GaNb<sub>3</sub>Rh<sub>2</sub>V<sub>11</sub> (Pm) by ML-DFT (r2SCAN) => states at Fermi level 0.77 per eV per atom